README: all listed values are machine-learned estimates of what the stated method would give and should not be cited as calculations or measurements. Some random noise has been added.

Applied to the Ta_i defect added to a vacancy whose nearest neighbours include three Ge in diamond cubic silicon (Fd-3m), surrogate DFT-HSE06 gives the neutral-interstitial binding energy as 3.0 eV.
The surrogate DFT-HSE06 functional places the binding energy for neutral defects (isolated defects minus complex) for the cobalt–vacancy pair (VGe–CoGe) in diamond-cubic germanium (Fd-3m) at about 1.6 eV.
Surrogate DFT-HSE06 | the B2C2V complex in germanium | total complex binding energy (summed formation energies of the neutral constituents minus that of the neutral cluster) | about 0.47 eV
We consider a pair made of Au in an interstitial position and Zr in an interstitial position in zincblende SiGe (alloy in an ordered configuration), for which the surrogate DFT-HSE06 binding energy (positive if they attract) (between neutral defects) is 1.4 eV.
We report the surrogate DFT-HSE06 sequential binding energy (energy with which the preformed neutral cluster holds one further neutral interstitial) for an interstitial fluorine atom added to the dopant-decorated vacancy SnV in α-germanium as about 1.4 eV.
The interstitial trapping energy obtained with surrogate DFT-HSE06 for an extra vanadium atom between lattice sites added to a cluster of two P substituted next to a vacancy in silicon (remark: all defects neutral) is about 3.0 eV.
